Machine-learning estimates, not calculations

TaNi<sub>3</sub>(100)/Cr<sub>3</sub>C(001) | ML-estimated r2SCAN+rVV10 | W<sub>sep</sub> 5.13 J/m²